Throughout this document, values are a machine-learned model's estimates of what the named functional would produce, not calculations or measurements. Some random noise has been added.

For the pairwise binding energy for Y at a site normally held by Si paired with interstitial Ti at nearest-neighbour distance in silicon (remark: all defects neutral), the ML-HSE06 value is 2.6 eV.
Based on ML-r2SCAN, the minimum segregation energy (interface minus semiconductor interior, at the most favourable site) for a single Al atom replacing Si in the interfacial region of V3Si (A15)/SiGe(001) (remark: an idealized interface) is estimated at about -1.0 eV.
In the case of the Pt_i defect and P substituting for O on neighbouring sites in α-Al2O3, the pair binding energy (neutral charge states, negative if unbound) from ML-HSE06 is 6.8 eV.
Note on Ni on a host lattice site and the Nb_Si substitutional defect in adjacent positions in the Si lattice: neutral-state binding energy with ML-HSE06 is 2.0 eV.
Note on Si containing an interstitial Zn atom attached to a vacancy whose nearest neighbours include three B: trapping energy (energy released when the neutral cluster binds one more neutral interstitial) with ML-HSE06 is 4.3 eV.
Evaluating the pairing energy (isolated neutral defects minus neutral pair, positive if bound) for a single Pt atom replacing Ga as a nearest neighbour of one C atom in place of a host Ga atom in GaP with ML-HSE06 gives about 0.7 eV.
The ML-r2SCAN+rVV10 value of the separation energy per unit area (after relaxation, impurity kept on the side that minimizes the energy) for MnP-type NiSi(011) covered first with 12.6 F atoms per square nanometre and then with Pb(001) (remark: this method has passed no lab check, and failed one on pairs that react) is about 0.65 J/m².
In the case of a single Pd interstitial immediately neighbouring interstitial Cu in ZrO2, the pair binding energy (energy of the isolated neutral defects minus that of the neutral pair) from ML-HSE06 is 0.9 eV.
For Co occupying one Al site adjacent to substitutional N on the O site in α-Al2O3 (remark: all defects neutral), ML-HSE06 gives the defect-defect binding energy as 0.76 eV.
The table lists the ML-r2SCAN bulk-to-interface segregation energy for substitutional In at the junction of amorphous Tb2O3 and Si(001) (remark: an idealized interface; a learned potential made the glass) as about 0.1 eV.
With exchange and correlation described by ML-HSE06, the interstitial trapping energy (energy before capture minus energy after, neutral charge states throughout) for interstitial Ru added to a complex of one vacancy and one Se on adjoining lattice sites in germanium is about 3.4 eV.
In the ML-HSE06 description of the first-neighbour pair formed by substitutional Sn on the Ge site and an extra Pt atom between lattice sites in GeO2 (P3121), the neutral-pair binding energy (positive when the pair is more stable than its separate neutral parts) is 1.50 eV.
This section concerns the 1NN complex of Ru at an interstitial site with a single P atom replacing Al in Al2O3 (C2/m), whose defect binding energy (pair and separate parts all uncharged, positive means bound) in ML-HSE06 is 2.4 eV.
For the neutral-pair binding energy for As on the O sublattice immediately neighbouring an interstitial Fe atom in wurtzite BeO, the ML-HSE06 value is 5.6 eV.
The predicted dopant segregation energy for a substitutional Mg atom in the interfacial region of Ti5Si3 (Mn5Si3 type)/Ge(001) (remark: an idealized interface), using ML-r2SCAN, is about -2.1 eV.
In the case of the interface between Pd(111) and ZnO(11-20) (wurtzite structure) containing 0.85 ML of C (remark: this method failed a lab check: a work of adhesion's change between two substrates), the relaxed separation work from ML-r2SCAN+rVV10 is 0.8 J/m2.
When X1 oxyorthosilicate-type La2SiO5(100) covered first with 7.6e14 Cr atoms per square centimetre and then with Co(0001) (remark: not checked against measurements) is treated with ML-r2SCAN, the relaxed separation work (lower of the values for leaving the impurity on the film or on the substrate) is about 1.54 J/m².
[ML-HSE06] The pair binding energy (energy of the isolated neutral defects minus that of the neutral pair) for Sc substituting for In directly beside a vacancy on the Ga sublattice in InGaAs2 (P-4m2) is about 0.0 eV.
